Calculated results with some random noise added

## zincblende GaP, interstitial titanium (Tiᵢ) diffusion, +1 charge state, unpaired electrons: 3
approximate DFT (r2SCAN) results
migration barrier (in all three dimensions): 1.74 eV

## alpha-quartz SiO₂, complex formed by an interstitial sodium atom and nitrogen replacing oxygen (Naᵢ–N_{O})
approximate hybrid DFT (HSE06) results
binding energy (positive if they attract) (N_O(0) + Na_i(+1) → N_O–Na_i(+1)): 0.14 eV

## monoclinic Ga₂O₃, complex formed by zirconium replacing gallium and carbon replacing oxygen (ZrGa–CO)
approximate hybrid DFT (HSE06) results
remark: C_O–Zr_Ga(+4) has rearranged away from the named sites; C_O–Zr_Ga(+4) may not be converged
transition level below conduction band (+4/+1): 2.06 eV

## cubic CdTe, complex formed by arsenic replacing tellurium and arsenic replacing tellurium (AsTe–AsTe)
approximate hybrid DFT (HSE06) results
remark: a lower state of As_Te–As_Te(+1) may be missing
transition level above valence band (+2/+1): 0.68 eV

## monoclinic ZrO₂ (space group P2₁/c), complex formed by chlorine replacing oxygen and calcium replacing zirconium (ClO–CaZr)
approximate hybrid DFT (HSE06) results
remark: the host may rearrange around Ca_Zr–Cl_O(+2); a lower state of Ca_Zr–Cl_O(+2) may be missing; the host may rearrange around Ca_Zr–Cl_O(+1)
transition level above valence band (+2/+1): 0.57 eV

## HfZrO₄ (space group Pc), complex formed by strontium replacing hafnium and carbon replacing oxygen (SrHf–CO), chemically ordered alloy
approximate hybrid DFT (HSE06) results
binding energy (positive if they attract) (C_O(+2) + Sr_Hf(-2) → C_O–Sr_Hf(0)): 1.64 eV

## HfSiO4 (space group I41/amd), Ag migration by the interstitial mechanism, zircon-type, charge +1
approximate DFT (r2SCAN) results
migration barrier (along [0 0 1]): 0.12 eV

## WS2 (space group P63/mmc), Br migration by the interstitial mechanism, bulk 2H, charge +1
approximate DFT (r2SCAN) results
migration barrier (within the (0 0 1) plane): 0.08 eV

## bcc Nb, interstitial oxygen (Oᵢ) diffusion
approximate DFT (r2SCAN) results
migration barrier (in all three dimensions): 0.98 eV

## h-BN (space group P63/mmc), O on N's site next to a vacancy of B
approximate hybrid DFT (HSE06) results
remark: v_B(-3) may not be converged; v_B can rearrange into a lower defect
binding energy (positive if they attract) (O_N(+1) + v_B(-3) → O_N–v_B(-2)): 5.84 eV

## monoclinic HfO₂ (space group P2₁/c), complex formed by an oxygen monovacancy and an oxygen monovacancy (VO–VO)
approximate hybrid DFT (HSE06) results
transition level above valence band (+1/0): 4.43 eV

## 4H-SiC (space group P63mc), B on Si's site next to O on C's site
approximate hybrid DFT (HSE06) results
binding energy (positive if they attract) (between neutral defects): 3.94 eV

## rhombohedral YOF, interstitial nickel (Niᵢ) diffusion, +2 charge state, unpaired electrons: 2
approximate DFT (r2SCAN) results
remark: In r2SCAN the search met a form with two or more host atoms on other elements' sites, 2.5 eV under the path's top
migration barrier (within the (0 0 1) plane): 2.91 eV

## ZB GaAs, complex formed by magnesium replacing gallium and copper replacing gallium (MgGa–CuGa)
approximate hybrid DFT (HSE06) results
binding energy (positive if they attract) (between neutral defects): 0.04 eV

## zincblende SiGe, complex formed by an interstitial fluorine atom and carbon replacing silicon (Fᵢ–C_{Si}), chemically ordered alloy
approximate hybrid DFT (HSE06) results
remark: C_Si–F_i(+1) can rearrange into a lower defect; C_Si–F_i(-1) can rearrange into a lower defect
transition level above valence band (+1/-1): 0.59 eV

## rutile SnO₂ (space group P4₂/mnm), complex formed by nitrogen replacing oxygen and indium replacing tin (NO–InSn)
approximate hybrid DFT (HSE06) results
remark: N_O(+4) may not be converged; the host may rearrange around N_O(+4)
binding energy (positive if they attract) (In_Sn(-1) + N_O(+4) → In_Sn–N_O(+3)): 2.38 eV

## cubic Y₂O₃, complex formed by an oxygen interstitial and fluorine replacing oxygen (Oᵢ–F_{O})
approximate hybrid DFT (HSE06) results
remark: the host may rearrange around F_O–O_i(+2)
binding energy (positive if they attract) (Fermi level at the host's own trapped hole's level): -0.79 eV

## wurtzite GaN, complex formed by a gallium monovacancy and magnesium replacing gallium (VGa–MgGa)
approximate hybrid DFT (HSE06) results
remark: the host may rearrange around Mg_Ga–v_Ga(+1); the host may rearrange around Mg_Ga–v_Ga(0); Mg_Ga–v_Ga can rearrange into a lower defect
transition level above valence band (+1/0): 1.21 eV

## 2H-MoS₂ (space group P6₃/mmc), complex formed by a molybdenum monovacancy and selenium replacing sulfur (VMo–SeS)
approximate hybrid DFT (HSE06) results
remark: Se_S–v_Mo(-3) may not be converged
transition level above valence band (-2/-3): 1.34 eV

## hexagonal La₂O₃, interstitial silicon (Siᵢ) diffusion, +4 charge state
approximate DFT (r2SCAN) results
remark: The lowest form's or the saddle's largest moves, in the smaller cell and then in HSE06, add up to over 0.8 Å, so HSE06's value is less sure
migration barrier (within the (0 0 1) plane): 2.39 eV

## zircon-type ZrSiO₄, interstitial indium (Inᵢ) diffusion, +3 charge state
approximate DFT (r2SCAN) results
migration barrier (along [0 0 1]): 0.73 eV

## diamond cubic Si (space group Fd-3m), S on Si's site next to interstitial F
approximate hybrid DFT (HSE06) results
transition level above valence band (+1/0): 0.8 eV

## bixbyite In2O3 (space group Ia-3), W on In's site
approximate hybrid DFT (HSE06) results
remark: at or just beyond a band edge in HSE06
transition level above valence band (+3/+2): 2.94 eV

## tetragonal SnO, migration of the F_{O}–V_{O} pair, +1 charge state
approximate DFT (r2SCAN) results
migration barrier (within the (0 0 1) plane): 1.37 eV

## wurtzite AlN (space group P6₃mc), complex formed by a nitrogen interstitial and a nitrogen interstitial (Nᵢ–Nᵢ)
approximate hybrid DFT (HSE06) results
binding energy (positive if they attract) (N_i(-1) + N_i(-1) → N_i–N_i(-2)): 0.13 eV

## sinoite (Si₂N₂O), complex formed by an oxygen monovacancy and aluminum replacing silicon (VO–AlSi)
approximate hybrid DFT (HSE06) results
binding energy (positive if they attract) (Al_Si(-1) + v_O(+2) → Al_Si–v_O(+1)): 2.25 eV

## α-Al₂O₃, complex formed by yttrium replacing aluminum and chlorine replacing oxygen (YAl–ClO)
approximate hybrid DFT (HSE06) results
binding energy (positive if they attract) (between neutral defects): 0.42 eV

## diamond-cubic Ge (space group Fd3̄m), complex formed by an interstitial hydrogen atom and substitutional nitrogen (Hᵢ–N_{Ge})
approximate hybrid DFT (HSE06) results
remark: N_Ge–H_i(-1) may not be converged; at or just beyond a band edge in HSE06
transition level above valence band (-1/-2): 1.36 eV

## InGaZnO₄ (space group P2/m), complex formed by a zinc antisite on the gallium site and silicon replacing gallium (ZnGa–SiGa), chemically ordered alloy
approximate hybrid DFT (HSE06) results
binding energy (positive if they attract) (Si_Ga(+1) + Zn_Ga(-1) → Si_Ga–Zn_Ga(0)): 0.72 eV

## MgO (space group Fm-3m), interstitial H next to interstitial H
approximate hybrid DFT (HSE06) results
binding energy (positive if they attract) (H_i(-1) + H_i(+1) → H_i–H_i(0)): 2.46 eV

## zincblende AlAs, interstitial magnesium (Mgᵢ) diffusion, +2 charge state
approximate hybrid DFT (HSE06) results
migration barrier (in all three dimensions): 1.33 eV

## β-Si₃N₄, complex formed by a silicon antisite on the nitrogen site and boron replacing silicon (SiN–BSi)
approximate hybrid DFT (HSE06) results
remark: B_Si–Si_N can rearrange into a lower defect
binding energy (positive if they attract) (B_Si(0) + Si_N(+1) → B_Si–Si_N(+1)): 2.64 eV